Na5LiCdC2O7 (P1, no. 1) | ML-r2SCAN+rVV10 | shear modulus 22 GPa
Ca2MgPt3Ho4 (P-4m2) | ML-HSE06 (remark: 4f levels left out) | estimated band gap 0.0 eV
Ti3PdC (Pm-3m, no. 221) | ML-r2SCAN | mean linear thermal expansion at 300 K 7 ppm/K
Ba3Lu6Zn5As2S22 (P1, no. 1) | ML-r2SCANh | static dielectric constant 13